Source of all values: a machine-learned model estimating the named method's output, not calculations or measurements. Some random noise has been added.

Modelling the In(101)/ZrO2(111) (baddeleyite type) interface with an amount of Mg equivalent to 1 ML (remark: this method failed a lab check: a work of adhesion's change between two substrates) with surrogate r2SCAN+rVV10, one finds that the relaxed interfacial work of separation is about 1.0 J m-2.
The surrogate r2SCAN+rVV10 value of the work of separation (relaxed separated slabs minus the joined interface, per unit area, with the impurity on its preferred side) for Pd(111) in contact with BaO-terminated cubic perovskite-type BaSnO3(001) across an interface containing Si at a coverage of 0.53 ML (remark: this method failed a lab check: a work of adhesion's change between two substrates) is 1.8 J m-2.
When an interface holding an amount of Al equivalent to 1/3 ML between Cu(001) and C40-type TaSi2(0001) (remark: not checked against measurements) is treated with surrogate r²SCAN, the separation energy per unit area (after relaxation, impurity kept on the side that minimizes the energy) is 2.9 J m-2.
At the surrogate r2SCAN+rVV10 level, the film-substrate work of separation (including relaxation, with the impurity remaining on the surface where it is more stable) for an interface holding 13.1 atoms of P per square nanometre between TiN(001) and FeSi-type CoSi(001) (remark: this method has passed no lab check, and failed one on pairs that react) is 1.74 J m-2.
Entry for Mo(110) on Co2Si-type Ni2Si(100) with 1.3e15 Mg atoms per square centimetre where the two meet (remark: not checked against measurements): surrogate r²SCAN relaxed separation energy per unit area = 2.8 J m-2.
The value we adopt for the surrogate r2SCAN+rVV10 work of separation after relaxation of Pd(001) bonded to X2 oxyorthosilicate-type Y2SiO5(-111) with 4.0 C atoms per square nanometre in between (remark: this method failed a lab check: a work of adhesion's change between two substrates) is 1.4 J m-2.
